Estimated by a model fitted to DFT

| crystal | theory | remark | result |
|---|---|---|---|
| Pm-3m PdCu3(111) on P-6m2 MoP(0001) | ML-predicted r²SCAN+rVV10 | - | work of separation per unit area 4.02 J/m2 |
| PbSe(111) on Cs2PtCl6(111) | ML-predicted r²SCAN+rVV10 | - | work of separation per unit area 0.25 J/m2 |
| P213 PtAl(110) on Pm-3n V3Sb(110) | ML-predicted r²SCAN+rVV10 | - | work of separation per unit area 5 J/m2 |
| CuS2(110) on PbF2(110) | ML-predicted r²SCAN+rVV10 | this method failed a lab check: work of separation | work of separation per unit area 0.47 J/m2 |
| R-3m Ca2AsI(10-14) on P42/m PdS(001) | ML-predicted r²SCAN+rVV10 | - | work of separation per unit area 1.23 J/m2 |
| Na2PtO2(011) on TlF(001) | ML-predicted r²SCAN+rVV10 | - | work of separation per unit area 0.58 J/m2 |
| Ag2GeS3(110) on SrF2(111) | ML-predicted r²SCAN+rVV10 | - | work of separation per unit area 0.37 J/m2 |
| TiB2(10-11) on HfTe5(010) | ML-predicted r²SCAN+rVV10 | - | work of separation per unit area 0.77 J/m2 |
| P4/n SrBr2(100) on R-3m NaInSe2(01-12) | ML-predicted r²SCAN+rVV10 | - | work of separation per unit area 0.64 J/m2 |
| tetragonal BaTiO3(100) on cubic CsPbBr3(110) | ML-predicted r²SCAN+rVV10 | - | work of separation per unit area 0.3 J/m2 |
| Nd2O2Se(0001) on PbTe(111) | ML-predicted r²SCAN+rVV10 | - | work of separation per unit area 0.34 J/m2 |
| I4/mmm TiAl3(101) on Pbam Y4C5(010) | ML-predicted r²SCAN+rVV10 | - | work of separation per unit area 2.7 J/m2 |
| BaAgSb(11-20) on Sr2NI(10-14) | ML-predicted r²SCAN+rVV10 | - | work of separation per unit area 0.68 J/m2 |
| Be(0001) on RbLuSe2(0001) | ML-predicted r²SCAN+rVV10 | this method failed a lab check: work of separation | work of separation per unit area 0.48 J/m2 |
| Fm-3m ZrB12(111) on F-43m AlSb(111)B | ML-predicted r²SCAN+rVV10 | this method failed a lab check: work of separation | work of separation per unit area 1.76 J/m2 |
| NbC(100) on HfIr3(100) | ML-predicted r²SCAN+rVV10 | - | work of separation per unit area 3.81 J/m2 |
| VB2(10-12) on Ni3S2(21-31) | ML-predicted r²SCAN+rVV10 | - | work of separation per unit area 2.45 J/m2 |
| P6/mmm LaCu2(10-11) on Fm-3m LaH2(110) | ML-predicted r²SCAN+rVV10 | - | work of separation per unit area 1.38 J/m2 |
| hexagonal Co(0001) on WC(10-10) | ML-predicted r²SCAN+rVV10 | - | work of separation per unit area 4.95 J/m2 |
| P63/mmc Cr2AlC(0001) on P4/nmm NaMgAs(001) | ML-predicted r²SCAN+rVV10 | this method failed a lab check: work of separation | work of separation per unit area 0.67 J/m2 |
| V-terminated SrVO3(001)–Ce(001) interface | ML-predicted r²SCAN+rVV10 | this method has passed no lab check, and failed one on pairs that react | interface separation energy 3.12 J/m2 |
| YB4(100) on hexagonal NbN(10-12) | ML-predicted r²SCAN+rVV10 | - | work of separation per unit area 2.75 J/m2 |
| CaAg(010) on SrZrN2(10-14) | ML-predicted r²SCAN+rVV10 | this method failed a lab check: work of separation | work of separation per unit area 0.71 J/m2 |
| Si(111) on RbLaO2(0001) | ML-predicted r²SCAN+rVV10 | - | work of separation per unit area 0.5 J/m2 |
| TaS2(0001) on CaSe(100) | ML-predicted r²SCAN+rVV10 | this method failed a lab check: work of separation | work of separation per unit area 0.42 J/m2 |
| RuAl(110) on RuB2(110) (ruthenium diboride structure) | ML-predicted r²SCAN+rVV10 | this method has passed no lab check, and failed one on pairs that react | interface separation energy 4.26 J/m2 |
| Ti-terminated TiB2(0001)–TiAl(101) interface | ML-predicted r²SCAN+rVV10 | this method has passed no lab check, and failed one on pairs that react | interface separation energy 4.25 J/m2 |
| TiAl-terminated Ti3AlC(111)–Ag(001) interface | ML-predicted r²SCAN+rVV10 | this method has passed no lab check, and failed one on pairs that react | interface separation energy 2.83 J/m2 |
| WN(0001) on HoHg(110) | ML-predicted r²SCAN+rVV10 | - | work of separation per unit area 4.13 J/m2 |
| hexagonal CdSe(0001)B on InP(111)B | ML-predicted r²SCAN+rVV10 | - | work of separation per unit area 1.07 J/m2 |
| Zr2Se(010) on PtCoO2(0001) | ML-predicted r²SCAN+rVV10 | - | work of separation per unit area 5.87 J/m2 |
| Cu2CdSiTe4(001) on ZnAl2Te4(100) | ML-predicted r²SCAN+rVV10 | - | work of separation per unit area 0.31 J/m2 |